Estimated by a model fitted to DFT

Within ML-estimated hybrid DFT (HSE06), Cl on As's site next to Si on As's site in zinc-blende AlAs (F-43m) (remark: shallow levels aren't counted) is found to have a (0/1-) acceptor level below the conduction band of 0.38 eV.

Within estimated hybrid DFT (HSE06), Te on O's site next to interstitial Fe in monoclinic ZrO2 (P21/c) is found to have a binding energy for Te(O)^{0} + Fe(i)^{0} ⇌ (Te(O)-Fe(i))^{0} (> 0 is attractive) of 0.51 eV.

Within estimated DFT (r2SCAN), migration of the Ta interstitial in orthorhombic disilicon dinitride oxide (No. 36) (q = +1) is found to have a migration barrier of 0.88 eV.

Within ML-estimated hybrid DFT (HSE06), a complex of a Zn dopant on an Al site and a Nb dopant on an Al site in sapphire (aluminum(III) oxide) (remark: shallow levels aren't counted) is found to have a (0/1-) acceptor level above the valence band of 5.58 eV.